Neural-network predictions for real and hypothetical materials (not first-principles results).

compound	symmetry	system	method	remark	result
rhombohedral CeNiO₂ (cerium nickel oxide)	R3̄m	-	ML-HSE06	-	predicted band-gap energy 0.7 eV
Pnma LaBO3(101) on C2/c BiVO4(110)	-	-	ML-r2SCAN+rVV10 with HSE06 band edges	-	hole barrier from LaBO₃ into BiVO₄ -0.6 eV
hexagonal scandium oxysulfide	P6₃/mmc	C_O defect, optimal growth conditions for forming the defect	ML-r2SCAN with HSE06 band edges	further charges may be stable	defect formation energy E^f for a mid-gap Fermi level 3.6 eV
triclinic C₁₆H₁₉N₂Sb	P1̄	-	ML-r2SCAN+rVV10	-	hole effective mass mh* 7 m0
rhombohedral NaTaBr₆ (sodium tantalum bromide)	R3̄	-	ML-r²SCAN	-	electronic dielectric permittivity εel (r2SCAN meta-GGA) 4.5
WRu/a-ZrO₂ stack	-	-	ML-r²SCAN	a learned potential made the glass; this method failed a lab check	effective gate work function φm,eff 4.2 eV
CeSc5NiIrAu	P-6c2	(0001) surface	ML-RPBE	-	DFT-RPBE adsorption energy E_ads of O -3.2 eV
melt-quenched amorphous Ge₁₉As₂₁S₃₂Te₂₈	-	-	ML-r²SCAN	a learned potential made the glass	static relative permittivity 13
rhombohedral HgGa₂Si₆Se₂	R3̄m	-	ML-r2SCAN+rVV10	-	hole effective mass mh* 0.4 m0
RuAl(110) on Ga2O3(11−20) (corundum structure)	-	-	ML-r2SCAN+rVV10 with HSE06 band edges	-	Schottky barrier to the conduction band 0.6 eV
LaNi on amorphous ZrO2	-	-	ML-r²SCAN	a learned potential made the glass	unrelaxed work of adhesion 3.4 J/m^2
monoclinic Na₂Ho₄O₇ (sodium holmium oxide)	C2/c	-	ML-r²SCAN	-	electronic dielectric permittivity εel (r2SCAN meta-GGA) 3.4
LiCdGaTe3	Cm	at 300 K	ML-r2SCAN+rVV10	-	lattice contribution to thermal conductivity in the isotopically pure limit 4 W/(m K)
amorphous Si52B27Al21 oxide	-	-	ML-r2SCAN+rVV10	a learned potential made the glass	modulus of elasticity 59 GPa
monoclinic K₂YCo₆GeO₁₁	P2₁/m	-	ML-r²SCAN	-	formation energy -1.7 eV atom⁻¹
junction between GaP₀.₆₈₇₅As₀.₃₁₂₅ and GaSb, coherently strained to (110)-oriented In₀.₀₆₂₅Al₀.₉₃₇₅P	-	-	ML-HSE06 + spin-orbit coupling	this method failed a lab check	hole barrier from GaAs₀.₃₁₂₅P₀.₆₈₇₅ into GaSb -1.6 eV